Surrogate-model predictions

compound & case & method & remark & ε(0/-1) − E_V [eV] \\
\hline
monoclinic ZrO2 & Hf on Zr's site next to interstitial Fe & estimated HSE06 & shallow levels aren't counted & 5.02 \\